Estimates, from a fitted model

Each compound, then its ML-estimated melting point T_m [kelvin]
K2 S4 W1 = 904
Sn3P = 622
Nb3 Si7 Y2 = 2049
thallium triiodide (TlI3) = 487
Cs1 Tl2 = 680
Mo1 O6 Sr3 = 2267
Al2 Mo2 O7 = 1740
Ga1 O3 = 1029
F6 K3 Sc1 = 1269
Na7Al13 = 865
Ho1 Rb1 Te2 = 1587
Hf1 Mg2 [P63/mmc, hexagonal] = 1260
Br3 Cs7 Ge1 I12 Nd2 = 851
Cu1 Zn2 [Fddd, orthorhombic] = 882
Pb1 Pt1 Y1 = 1668
F17 Fe1 Na2 Sr1 Ta2 = 824
Hg2 Li1 [P6/mmm, hexagonal] = 651
Ca2PdO4 = 1818
Ti1 Y2 = 1508
Nb0.25Ta0.75C0.94 = 3891
Ho5Cd24 = 1047
K2CeCl5 = 930
F34 Mg11 Sr6 = 1380
Ge5 K4 S6 Se12 Sr6 = 1080